Estimates, from a fitted model

# ML-estimated a-axis lattice constant [ångströms]; ML-estimated Young's modulus [GPa]
Ag3C6NaO6Rb2 [P-31m, no. 162], 7.63 37
BaMg2O8P2 [I4_1/acd, no. 142], 6.32 110
HgO3Pt [R-3, no. 148], 7.28 100
Ni12P7Y2 [P-6, no. 174], 9.34 200
Cu2Rh3S2 [R-3m], 7.75 130
ZrCu4.37Ag0.63 [F-43m, no. 216], 7.17 160
AlCu2Y [Fm-3m, no. 225], 6.62 100
InRh2 [Fd-3m], 5.288 160
AgH2ORe3 [P6_3/mcm, no. 193], 6.64 160
Cu2NiGe [Fm-3m], 5.606 120
AgSe2Y [P-42_1m, no. 113], 6.93 64
Rb2NiSnTe4 [I-4], 9.12 22
FeSiV [P-62m, no. 189], 5.916 260
CDyPd3 [Pm-3m, no. 221], 4.150 140
NiPbZr [F-43m, no. 216], 6.36 160
GdLiBr0.2Cl3.8 [I4_1/a, no. 88], 7.42 34
Ti4.968Sb0.25Si2.398Al0.392 [P6_3/mcm, no. 193], 7.90 220
CuMg [Pm-3m, no. 221], 3.190 80
Tb2BiPt2 [P4/mbm], 7.49 110
CuPdY [P63/mmc], 4.698 80
V0.96Co0.04 [P6/mmm], 4.084 120
NiSe1.02S0.98 [Pa-3], 5.827 130
La2Li2O10Sn3 [I4/mmm, no. 139], 4.215 180
Mo6O8Tm [R-3, no. 148], 8.56 190